Estimated by a model fitted to DFT

Formula; Functional; Remark; Work of separation W_sep [J/m^2]
Ba2NF(10-14) (R-3m) with a Hf2Si(101) (I4/mcm) overlayer; estimated r2SCAN+rVV10; this method failed a lab check: work of separation; 1.58
Rb2O(111) (Fm-3m) with a ZrC(100) (Fm-3m) overlayer; estimated r2SCAN+rVV10; this method failed a lab check: work of separation; 0.4
DyCl3(001) (Cmcm) with a TaAs(001) (I41md) overlayer; estimated r2SCAN+rVV10; this method failed a lab check: work of separation; 0.64
P-43m Cu3TaSe4(100) on F-43m ZnS(100); estimated r2SCAN+rVV10; -; 0.78